Machine-learning estimates, not calculations

| compound | functional | remark | work of separation [J/m²] |
|---|---|---|---|
| cubic Pd13Te3 (100) on cubic TiC (100) | estimated r2SCAN+rVV10 | - | 2.32 |
| hexagonal TiB2 (0001) on inverse perovskite Ti3AlN (110) | estimated r2SCAN+rVV10 | - | 6.6 |
| hexagonal Pt2B (0001) on trigonal CaMg2Sb2 (0001) | estimated r2SCAN+rVV10 | this method failed a lab check: work of separation | 2.21 |
| orthorhombic BaPd (010) on GaSe (0001) [P63/mmc] | estimated r2SCAN+rVV10 | this method failed a lab check: work of separation | 0.61 |
| orthorhombic Pd2B (101) on trigonal CaZn2P2 (10-11) | estimated r2SCAN+rVV10 | this method failed a lab check: work of separation | 1.53 |
| body-centered cubic Mo (100) on tetragonal TiSb2 (101) | estimated r2SCAN+rVV10 | - | 3.48 |
| Fm-3m Rh2P(111) on R-3m Ti5Al2C3(0001) | estimated r2SCAN+rVV10 | - | 4.61 |
| orthorhombic TiSi (001) on orthorhombic ZrSi (001) | estimated r2SCAN+rVV10 | - | 2.57 |
| cubic HoTe (100) on orthorhombic Sr3As4 (110) | estimated r2SCAN+rVV10 | this method failed a lab check: work of separation | 0.89 |
| orthorhombic LaRh (010) on chalcopyrite CuInTe2 (103) | estimated r2SCAN+rVV10 | this method failed a lab check: work of separation | 1.41 |
| hexagonal Ho (10-11) on cubic Mo3Ga (111) | estimated r2SCAN+rVV10 | - | 3.79 |
| TiAl-terminated Ti3AlC (001) (antiperovskite structure) covered by Zn (0001) | estimated r2SCAN+rVV10 | this method has passed no lab check, and failed one on pairs that react | 2.12 |
| Im-3m Cs(110) on Fm-3m NiO(100) | estimated r2SCAN+rVV10 | this method failed a lab check: work of separation | 0.3 |
| hexagonal LaZn5 (0001) on bcc Cr (111) | estimated r2SCAN+rVV10 | - | 3.22 |
| α-Ti2Se (010) on trigonal HfTe2 (0001) | estimated r2SCAN+rVV10 | - | 1.08 |
| P63/mmc Tm(10-10) on I-42m Zr3GeO8(001) | estimated r2SCAN+rVV10 | this method failed a lab check: work of separation | 3.63 |